To the reader: each result here is what a machine-learned model estimates the named functional would give, not a calculation or measurement. Some random noise has been added.

Within ML-HSE, the E_bind (energy cost of separating the pair) for neutral defects for a Se-on-O substitution paired with the Ti interstitial in sinoite (disilicon dinitride oxide) comes to 0.80 eV.
We consider one Ti atom in an interstitial position attached to a cluster of four Se substituted next to a vacancy in elemental silicon-I (remark: all defects neutral), for which the ML-HSE interstitial trapping energy is 0.2 eV.
Result for a pair made of substitutional B and substitutional Cd ($\mathrm{B_{Ge}}$–$\mathrm{Cd_{Ge}}$) in diamond-cubic Ge, ML-HSE level, binding energy (positive if they attract) (between neutral defects): 0.6 eV.
ML-HSE predicts the neutral-interstitial binding energy for the vacancy-dopant cluster Zn3V in Si with the Nb interstitial attached to be about 1.9 eV.
The entry for Mo on Cu's site next to P on Cu's site in Cu2O (Pn-3m) records the ML-HSE association energy (positive = bound) for neutral pair from neutral constituents as about 2.66 eV.
When the Ag(001)/Ti-ended Ti5Si3(0001) boundary decorated with S at 10.5 atoms per nm² (remark: this method has passed no lab check, and failed one on pairs that react) is treated with ML-r2SCAN+rVV10, the relaxed separation work is 0.99 J m⁻².
According to ML-HSE, the binding energy of the complex for neutral defects (isolated defects minus complex) for N on Ge's site next to interstitial F in zinc-blende SiGe (F-43m, an ordered alloy) equals 2.93 eV.
ML-HSE puts the binding energy (neutral pair from neutral constituents, positive if bound) for substitutional Pt on the Ge site paired with interstitial C (Pt_Ge–C_i) in zinc-blende Si0.5Ge0.5 (F-43m, chemically ordered alloy) at 1.08 eV.
The work of adhesion (energy per area to part the interface into relaxed surfaces, leaving the impurity where the energy is lower) that ML-r²SCAN assigns to Ru(0001) deposited over 0.80 ML of F on Ti-ended PbTiO3(100) (remark: not checked against measurements) is 0.9 J m⁻².
Modelling the complex formed by an interstitial vanadium atom and rhenium on the germanium site in zinc-blende Si0.5Ge0.5 (chemically ordered alloy) with ML-HSE, one finds that the binding energy of the complex (neutral pair from neutral constituents, positive means attraction) is about 2.18 eV.
Our ML-HSE estimate of the cluster binding energy (isolated neutral vacancy and dopants minus the neutral cluster) for the BIn3V complex in diamond-cubic Ge (Fd-3m) is 3.2 eV.
In ML-r²SCAN, the best-site segregation energy associated with the Mo/Si(110) interface with the C-on-Si substitution (remark: an idealized interface) is -0.7 eV.
Within ML-HSE, the binding energy (energy released when two neutral defects form a neutral pair) for a single W adatom directly beside a single Pd atom replacing Te in 1L MoTe2 comes to 0.78 eV.
Result for a chromium interstitial defect paired with a cobalt interstitial defect in zinc-blende gallium antimonide, ML-HSE level, association energy for neutral pair from neutral constituents (> 0 is attractive): about 1.51 eV.
When one Pd atom in an interstitial position bound to a complex of one vacancy and three Ga on adjoining lattice sites in Ge is treated with ML-HSE, the interstitial trapping energy (energy before capture minus energy after, neutral charge states throughout) is about 3.20 eV.
The interfacial dopant segregation energy for the Pt/Ge(110) interface with Ga on a host lattice site (remark: an idealized interface), according to ML-r²SCAN, is about -1.2 eV.
